Values estimated by a neural network

At the ML-r2SCAN with HSE06 band edges level, Al$_\text{B}$ in Co$_{3}$B$_{7}$O$_{13}$I (space group R3c, #161) (at the allowed chemical potentials that minimize its formation energy) (remark: further charges may be stable) shows a defect formation energy at mid-gap of 0.94 eV.
At the ML-r2SCAN+rVV10 with HSE06 band edges level, Br on S's site in Cs3TlCe2S6 (space group C2/m) (in the growth that favours it most) (remark: further charges may be stable) shows a defect formation energy at mid-gap of 0.20 eV.